At the ML-DFT (r2SCAN) level, Ba2Si5NiIr2 (space group P4/mmm) shows a formation energy per atom of -0.56 eV atom⁻¹.